Neural-network predictions for known or invented materials (not simulated directly).

ML-HSE06 run on trigonal KNaPbCl6 (P312) finished: estimated band gap = 3.02 eV
ML-r2SCAN run on monoclinic Li2LuS(BS3) (P2) finished: formation energy = -1.46 eV per atom
ML-r2SCAN run on amorphous Co74Zr17B9 alloy (remark: a learned potential made the glass) finished: formation energy = -0.04 eV/atom
ML-HSE06+SOC run on In0.75Al0.25P/Al0.9375Ga0.0625As on AlP(001) (remark: this method failed a lab check) finished: electron barrier from the first layer into the second = -0.13 eV